Surrogate-model predictions

Task: estimate the surrogate HSE06 result for the V_O–Te_O pair in hafnium zirconate (HfZrO4) in Pc, monoclinic (long-range-ordered alloy).
Answer: E_bind (Te_O^-2 + V_O^-2 -> (Te_O–V_O)^-4, isolated defects minus complex) 1.06 eV

Q: What does surrogate HSE06 give for the Te_O–Si_Ga pair in monoclinic gallia?
A: The E_bind (Si_Ga^+1 + Te_O^+4 -> (Si_Ga–Te_O)^+5, isolated defects minus complex) is -1.34 eV.

Q: What does ML-estimated HSE06 give for the Cr_i–In_Ge pair in α-germanium?
A: The E_bind (In_Ge^-1 + Cr_i^+1 -> (In_Ge–Cr_i)^0, isolated defects minus complex) is 0.52 eV.

Task: estimate the estimated HSE06 result for the Zr_Zn–N_O pair in zincite (zinc(II) oxide).
Answer: E_bind (N_O^0 + Zr_Zn^+2 -> (N_O–Zr_Zn)^+2, isolated defects minus complex) 0.13 eV

Q: What does ML-estimated HSE06 give for the Te_O–Na_Hf pair in monoclinic hafnium dioxide in P2_1/c, monoclinic?
A: The E_bind (Fermi energy at the conduction band edge, isolated defects minus complex) is 0.76 eV.

Task: estimate the ML-estimated HSE06 result for the Si_B–N_As pair in cubic boron monoarsenide in F-43m, cubic.
Answer: E_bind (N_As^0 + Si_B^+1 -> (N_As–Si_B)^+1, isolated defects minus complex) 0.62 eV

Task: estimate the ML-HSE06 result for the Mn_i–Mo_La pair in hexagonal lanthanum(III) oxide.
Answer: E_bind (Mo_La^+1 + Mn_i^+2 -> (Mo_La–Mn_i)^+3, isolated defects minus complex) 0.7 eV

Q: What does surrogate HSE06 give for the V_O–Si_O pair in α-stannous oxide?
A: The E_bind (Fermi energy at mid-gap, isolated defects minus complex) is 0.81 eV.

Task: estimate the ML-estimated HSE06 result for the Zn_Si–Sb_Si pair in elemental silicon-I.
Answer: E_bind (Fermi energy at the conduction band edge, isolated defects minus complex) 1.2 eV

Task: estimate the ML-HSE06 result for the F_i–Cr_i pair in monoclinic zirconium oxide.
Answer: E_bind (Cr_i^-1 + F_i^-1 -> (Cr_i–F_i)^-2, isolated defects minus complex) 0.09 eV

Q: What does ML-predicted HSE06 give for the Cu_i–As_Si pair in alpha-quartz silicon dioxide?
A: The E_bind (As_Si^-1 + Cu_i^+1 -> (As_Si–Cu_i)^0, isolated defects minus complex) is 2.2 eV.

Q: What does ML-HSE06 give for the Sn_In–Mn_In pair in bixbyite indium sesquioxide in Ia-3, cubic?
A: The E_bind (Mn_In^0 + Sn_In^+1 -> (Mn_In–Sn_In)^+1, isolated defects minus complex) is 0.02 eV.

Q: What does ML-estimated HSE06 give for the Y_Al–Li_Al pair in alpha-aluminium oxide in R-3c, rhombohedral?
A: The E_bind (Li_Al^-1 + Y_Al^0 -> (Li_Al–Y_Al)^-1, isolated defects minus complex) is 0.53 eV.

Task: estimate the surrogate HSE06 result for the Mn_i–Cl_i pair in zincblende zinc(II) selenide in F-43m, cubic.
Answer: E_bind (Fermi energy at the valence band edge, isolated defects minus complex) 0.18 eV

Task: estimate the ML-estimated HSE06 result for the V_Ga–Ta_Ga pair in CuAu-type InGaAs2 (long-range-ordered alloy).
Answer: E_bind (neutral defects, isolated defects minus complex) 2 eV

Task: estimate the estimated HSE06 result for the La_Ga–Be_Ga pair in zincblende gallium(III) arsenide.
Answer: E_bind (Be_Ga^-1 + La_Ga^0 -> (Be_Ga–La_Ga)^-1, isolated defects minus complex) 0.21 eV

Q: What does estimated HSE06 give for the Re_C–P_Si pair in 4H-carborundum?
A: The E_bind (P_Si^+1 + Re_C^+1 -> (P_Si–Re_C)^+2, isolated defects minus complex) is 0.26 eV.

Task: estimate the ML-estimated HSE06 result for the O_S–C_Mo pair in molybdenite (molybdenum(IV) sulfide) in P6_3/mmc, hexagonal.
Answer: E_bind (neutral defects, isolated defects minus complex) 0.3 eV

Q: What does ML-predicted HSE06 give for the Co_i–Zn_La pair in rhombohedral lanthanum aluminum oxide?
A: The E_bind (Zn_La^-1 + Co_i^-1 -> (Zn_La–Co_i)^-2, isolated defects minus complex) is 1.48 eV.

Q: What does estimated HSE06 give for Be on Ge's site next to interstitial H in rutile GeO2 in P42/mnm?
A: The E_bind (Be_Ge^0 + H_i^+1 -> (Be_Ge–H_i)^+1, isolated defects minus complex) is 0.89 eV.

Task: estimate the ML-predicted HSE06 result for the N_i–Fe_i pair in w-aluminium nitride.
Answer: E_bind (neutral defects, isolated defects minus complex) 2.52 eV

Q: What does ML-HSE06 give for the Zn_Ge–Y_Ge pair in zincblende SiGe (long-range-ordered alloy)?
A: The E_bind (Y_Ge^0 + Zn_Ge^-2 -> (Y_Ge–Zn_Ge)^-2, isolated defects minus complex) is 0.28 eV.

Q: What does ML-HSE06 give for the O_Te–Ga_Cd pair in cubic cadmium(II) telluride?
A: The E_bind (Ga_Cd^+1 + O_Te^0 + 2 e⁻ -> (Ga_Cd–O_Te)^-1, isolated defects minus complex) is 0.07 eV.

Q: What does estimated HSE06 give for the Si_Ga–P_O pair in indium gallium zinc oxide (InGaZnO4) in P2/m, monoclinic (long-range-ordered alloy)?
A: The E_bind (P_O^0 + Si_Ga^+1 -> (P_O–Si_Ga)^+1, isolated defects minus complex) is 0.18 eV.

Q: What does surrogate HSE06 give for the Cu_i–Sb_C pair in cubic diamond (carbon)?
A: The E_bind (Sb_C^+1 + Cu_i^0 -> (Sb_C–Cu_i)^+1, isolated defects minus complex) is 0.06 eV.

Task: estimate the estimated HSE06 result for the Cr_i–Y_Sc pair in cubic scandium(III) oxide.
Answer: E_bind (Y_Sc^0 + Cr_i^0 -> (Y_Sc–Cr_i)^0, isolated defects minus complex) 0.28 eV

Task: estimate the ML-estimated HSE06 result for the Sc_Ca–C_F pair in α-calcium difluoride.
Answer: E_bind (C_F^+3 + Sc_Ca^+1 -> (C_F–Sc_Ca)^+4, isolated defects minus complex) -0.64 eV

Task: estimate the estimated HSE06 result for the Te_N–Hf_Ga pair in wurtzite gallium(III) nitride in P6_3mc, hexagonal.
Answer: E_bind (Hf_Ga^+1 + Te_N^+1 -> (Hf_Ga–Te_N)^+2, isolated defects minus complex) -0.57 eV